According to ML-r²SCAN, amorphous Al77La15Si8 oxide (remark: a learned potential made the glass) has a formation energy of -3.22 eV/atom. At the ML-r²SCAN level, the (110) surface of MnMo [Cmmm] shows a work function of 4.15 eV. At the ML-r²SCAN+rVV10 with HSE06 band edges level, double perovskite tricalcium tungstate (001)/orthorhombic Sr$_{3}$GeO(100) shows a valence offset (film less substrate) of -4.41 eV. According to ML-r²SCAN+U+rVV10, Ti$_{2}$KCl$_{7}$ [P2$_{1}$/m] has an energy of formation of -1.98 eV per atom. At the ML-DD-RSH-CAM level, the Li$_{Zn}$ defect in AlZn$_{2}$AgS$_{4}$ [I$\bar{4}$2m] (remark: further charges may be stable) shows a transition level above valence band (0/-1) of 0.65 eV. At the ML-HSE06 + spin-orbit coupling level, germanium/In$_{0.6875}$Al$_{0.25}$Ga$_{0.0625}$As$_{0.6875}$Sb$_{0.3125}$, strained to In$_{0.77}$Ga$_{0.23}$P (110) (remark: this method failed a lab check) shows an electron barrier from the first layer into the second of 0.16 eV. At the ML-r²SCAN level, a dilute Ti solute in W [Pm-3n] shows a heat of solution from its element of -0.39 eV. At the ML-r²SCAN level, Mn4W2C3S3 [C2/c] shows an energy of formation of -0.38 eV per atom. According to ML-r²SCAN, a TiRh$_{3}$ contact on gallium antimonide (110) has an interface energy of 0.31 J/m². According to ML-r²SCAN+rVV10, the zinc(0001)/1L molybdenum diselenide contact has a unrelaxed work of separation of 0.46 J/m². At the ML-r²SCAN level, the (001) surface of Pd2SiS4 [P4/nmm] (from the bulk band edges) shows an ionization potential of 6.01 eV. According to ML-r²SCAN+rVV10 with HSE06 band edges, the As$_{Al}$ defect in Al$_{4}$Sb$_{3}$As [P$\bar{4}$3m] (remark: further charges may be stable) has a transition level above valence band (+1/0) of 0.66 eV. According to ML-r²SCAN, Y3HfO2 [Immm] has a shear modulus of 61 GPa. At the ML-r²SCAN with HSE06 band edges level, the Mg$_{Y}$ defect in GaYO$_{3}$ [Pnma] (remark: further charges may be stable) shows a transition level above valence band (0/-1) of 1.01 eV. According to ML-r²SCAN+rVV10, melt-quenched amorphous SiO$_{2}$-Al$_{2}$O$_{3}$-Li$_{2}$O (molar ratio 87.6:9:3.4) (remark: a learned potential made the glass) has a density of 2.29 g/cm³. According to an ML model of a dielectric-dependent hybrid + spin-orbit coupling, PbHf$_{0.5}$Sn$_{0.5}$O$_{3}$/La$_{0.5}$Bi$_{0.5}$InO$_{3}$, strained to KNbO$_{3}$ (001) (remark: this method failed a lab check) has a hole barrier from the first layer into the second of -0.19 eV. At the ML model of the study of a defect (r²SCAN, against HSE06's band edges) level, the O$_{N}$ defect in C$_{11}$H$_{8}$N$_{2}$ [P$\bar{1}$] (remark: further charges may be stable) shows a defect's formation energy in mid-gap, under the growth that favours it of 1.32 eV. At the ML-r²SCAN level, AgPd$_{2}$Sc$_{3}$ [P4/mmm] shows a shear modulus of 36.9 GPa. At the ML-r²SCAN+U level, the (100) lithium scandium pyrophosphate surface [P2$_{1}$] shows an ionization potential of 7.71 eV. According to ML-r²SCAN, the (001) surface of Ag8Mg16BiGa7Te32 [I-42m] has a surface energy of 0.46 J/m². At the ML-r²SCAN level, largely disordered Y$_{3}$Zr deposited on a-HfO$_{2}$, with 4.5 interfacial O atoms per nm² (remark: a learned potential made the glass) shows a unrelaxed work of separation of 4.05 J/m². According to ML-r²SCAN, Al$_{2}$Pd$_{7}$Y [I4/mmm] has a shear modulus of 55 GPa. At the ML-vdW-DF3-opt2 level, AgAl$_{13}$Mg$_{2}$S$_{22}$ [C2] shows an energy of formation of -1.12 eV per atom. At the ML-r²SCAN level, amorphous Ga57Al23La20 oxynitride with 8% N (remark: a learned potential made the glass) shows a formation energy of -2.62 eV/atom.